Machine-learning estimates, not calculations

ML-HSE06 gives the B_N-Ga_B pair in c-BN a neutral binding energy of 0.45 eV.
ML-estimated HSE06 predicts that Cl on the Si sublattice paired with a single O interstitial at nearest-neighbour distance in 4H-SiC has a neutral-state association energy of 2.81 eV.
estimated HSE06 predicts that a complex of one B atom in place of a host Si atom and the Y-on-Si substitution at nearest-neighbour separation in β-Si3N4 (P63/m) has a complex binding energy for total charge -2 of -0.23 eV.
ML-HSE06 gives interstitial F next to interstitial O in Hf0.5Zr0.5O2 in hafnia's polar orthorhombic form, with Hf and Zr in alternate (001) planes a stabilization energy of the pair in F_i(0) + O_i(+2) → F_i–O_i(+2) of 0.6 eV.
surrogate DFT-HSE06 predicts that interstitial H neighboring interstitial vanadium in rutile germanium dioxide (P42/mnm, No. 136) has an E_b for (H_i-vanadium_i) (q = +2) formed from H_i (q = +1) + vanadium_i (q = +1) (positive if bound) of 0.19 eV.
ML-estimated HSE06 predicts that one Sc atom in place of a host Be atom immediately neighbouring a single Si atom replacing Be in wurtzite BeO (P63mc) has a Fermi-level-dependent binding energy at the valence band's top of -1.46 eV.
ML-estimated HSE06 predicts that the Se_C-H_i complex in C (Fd-3m) has a fixed-charge binding energy for Se_C(0) + H_i(0) → Se_C–H_i(0) of 1.9 eV.
ML-predicted HSE06 predicts that Pt on Si's site next to interstitial Ni in diamond cubic Si (Fd-3m) has a neutral complex dissociation energy of 0.53 eV.
ML-predicted HSE06 gives Si substituting for In adjacent to Re substituting for In in CuAu-I ordered InGaAs2 (an ordered alloy) a binding energy with pair and constituents neutral of -0.03 eV.
estimated HSE06 predicts that an interstitial Li atom directly beside B on the In sublattice in bixbyite In2O3 has a binding energy evaluated at the host's own trapped hole's level of 0.34 eV.
estimated HSE06 predicts that a complex of a scandium atom occupying an aluminum site and a manganese interstitial in θ-Al2O3 has a complex binding energy for total charge +3 of 0.1 eV.
ML-HSE06 gives the V_Zn defect as a nearest neighbour of Na occupying one Zn site in sphalerite ZnSe a binding energy for all-neutral constituents of 0.87 eV.
ML-predicted HSE06 predicts that one Re atom in place of a host Si atom with the Sr_Hf substitutional defect as its nearest neighbour in hafnon, HfSiO4 has a defect-pair binding energy for Re_Si(-1) + Sr_Hf(-2) → Re_Si–Sr_Hf(-3) of -0.32 eV.
ML-predicted HSE06 gives the first-neighbour pair formed by the N_Ge substitutional defect and substitutional Te on the Ge site in diamond-cubic Ge (Fd-3m) a binding energy (positive if they attract) (N_Ge(-1) + Te_Ge(+2) → N_Ge–Te_Ge(+1)) of 1.77 eV.
ML-predicted HSE06 predicts that a H atom at an interstitial site beside W at a Ti site in rutile TiO2 (P42/mnm) has a pair binding energy at total charge +2 of 0 eV.
ML-HSE06 predicts that Te replacing a N atom next to a Mn_i interstitial in sinoite (Si2N2O) has a binding energy associated with Te_N(+1) + Mn_i(0) → Te_N–Mn_i(+1) of 0.48 eV.